Every entry in this file is a machine-learned estimate of what the listed functional would return, not a calculated or measured result. Some random noise has been added.

ML-predicted HSE06 | the O<sub>S</sub>–Ca<sub>Zn</sub> center in cubic zinc sulphide | binding energy (positive if they attract) (between neutral defects) | 1.16 eV
ML-predicted HSE06 binding energy (positive if they attract) (between neutral defects) for the Sb_S–W_Mo center in molybdenite (MoS2) (P6_3/mmc): -0.07 eV.
Method: ML-predicted HSE06; property: binding energy (neutral defects, energy released on pairing); structure: the V_{O}-Hf_{i} associate in cubic Sc2O3; value: about 1.5 eV.
System: the bismuth-zinc pair (Bi_Zr–Zn_i) in ZrHfO4 (Pc, #7, long-range-ordered alloy); functional: ML-predicted HSE06; binding energy (positive if they attract) (between neutral defects): about 1.7 eV.
Note that the ML-predicted HSE06 Eb for neutral pair from neutral constituents (> 0 is attractive) for Al_i-Cu_i in hexagonal BN is 1.8 eV.
Method: ML-predicted HSE06; property: binding energy (positive if they attract) (between neutral defects); structure: a vacancy of Sb next to interstitial Pd in zinc-blende GaSb (F-43m); value: about 2.3 eV.
With the ML-predicted HSE06 functional, the binding energy of the complex (neutral pair from neutral constituents, positive if bound) for the Fe$_\text{Sn}$–N$_\text{i}$ complex in rutile tin(IV) oxide (P4$_{2}$/mnm) works out to about 1.9 eV.
Modelling F on Te's site next to Nb on Cd's site in zinc-blende CdTe (F-43m) with ML-predicted HSE06, one finds that the binding energy E_b (neutral defects, positive if bound) is 0.7 eV.
The pair binding energy for neutral pair from neutral constituents (energy released on pairing) for Cl on N's site next to interstitial Co in BN (F-43m), according to ML-predicted HSE06, is 1.0 eV.
ML-predicted HSE06 | a pair made of a Si monovacancy and a Cl interstitial defect in hafnium silicate (HfSiO4) (I41/amd, tetragonal) | binding energy (positive if they attract) (between neutral defects) | 7.3 eV
The ML-predicted HSE06 number for the pairing energy for neutral defects (positive if bound) of the (F<sub>Te</sub> + Ti<sub>i</sub>) complex in cubic zinc telluride is 1.0 eV.
Evaluating the binding energy of the complex for neutral defects (isolated defects minus complex) for palladium at an interstitial site next to a zinc self-interstitial in cubic zinc selenide with ML-predicted HSE06 gives 1.08 eV.
At the ML-predicted HSE06 level, the E_bind (> 0 is attractive) for neutral pair from neutral constituents for Cl at an interstitial site neighboring Cr at an interstitial site in rock-salt MgO is 7.1 eV.
Estimated binding energy of the complex (> 0 is attractive) for neutral pair from neutral constituents for Be on B's site next to Li on B's site in h-BN (P63/mmc) (ML-predicted HSE06): about 0.0 eV.
Using ML-predicted HSE06, we find that the complex binding energy (neutral defects, positive = bound) for Zn on Al's site next to interstitial B in α-Al2O3 (R-3c) is about 7.7 eV.
In ML-predicted HSE06, the E_bind for neutral defects (> 0 is attractive) associated with the (Cu_Ga + Ca_Ga) complex in alpha-gallium nitride is 0.6 eV.
